Machine-learning estimates for possibly hypothetical materials.

- interface of β-AlGa0.75In0.25O3 with β-AlGa0.5In0.5O3 on β-Al0.5Ga1.5O3(010): an ML model of a dielectric-dependent hybrid+SOC (remark: this method failed a lab check) VBO (β-AlIn0.25Ga0.75O3 relative to β-AlIn0.5Ga0.5O3) -0.06 eV